Estimates for ideal, clean interfaces

We ran ML-r2SCAN+rVV10 on c-BN (110)/cuprite Cu₂O (110) and found that its work of separation is 1.36 J/m².
When cubic NiMnSb (110)/hexagonal InGaO₃ (0001) is calculated with ML-r2SCAN+rVV10 (remark: this method failed a lab check: work of separation), the work of separation is 1.84 J/m².
We ran ML-r2SCAN+rVV10 on hexagonal HfB₂ (0001)/cubic LaPt₂ (110) and found that its work of separation is 4.48 J/m².
When P63/mmc NiSb(10-10) on P3121 GeO2(10-10) is calculated with ML-r2SCAN+rVV10 (remark: this method failed a lab check: work of separation), the work of separation is 1.34 J/m².
When cubic ZrN (100)/tetragonal Hf₃Si₂ (100) is calculated with ML-r2SCAN+rVV10, the work of separation is 2.68 J/m².
We ran ML-r2SCAN+rVV10 on rhombohedral RbNdS₂ (101̄4)/rhombohedral RbIO₃ (112̄0) and found that its work of separation is 0.5 J/m².
We ran ML-r2SCAN+rVV10 on hexagonal Dy (101̄0)/perovskite Ti₃AlC (110) and found that its work of separation is 3.17 J/m².
When F-43m NiMnSb(100) on P63mc InN(10-10) is calculated with ML-r2SCAN+rVV10 (remark: this method failed a lab check: work of separation), the work of separation is 2.18 J/m².
When Imm2 Cu2GeTe3(010) on Cmcm YSi(111) is calculated with ML-r2SCAN+rVV10, the work of separation is 1.31 J/m².
We ran ML-r2SCAN+rVV10 on cubic LaRh₂ (111)/cubic LuMg (110) and found that its work of separation is 2.62 J/m².
We ran ML-r2SCAN+rVV10 on Pm-3m SrTl(100) on I-42d MgGeP2(001) (remark: this method failed a lab check: work of separation) and found that its work of separation is 2.28 J/m².
When cubic NbC (100)/MoSi2-type TaNi₂ (001) is calculated with ML-r2SCAN+rVV10, the work of separation is 4.25 J/m².
We ran ML-r2SCAN+rVV10 on TaN (112̄0) (P6̄2m)/β-Ta₂N (112̄1̄) and found that its work of separation is 3.87 J/m².
When the Sc (0001)–Ta-terminated Ta₂N (0001) interface is calculated with ML-r2SCAN+rVV10 (remark: this method has passed no lab check, and failed one on pairs that react), the work of separation is 3.94 J/m².
When Im-3m W(110) on Fm-3m Na2Te(111) is calculated with ML-r2SCAN+rVV10 (remark: this method failed a lab check: work of separation), the work of separation is 0.63 J/m².
When orthorhombic Ir₂Si (001)/monoclinic Pt₅Se₄ (001) is calculated with ML-r2SCAN+rVV10, the work of separation is 2.02 J/m².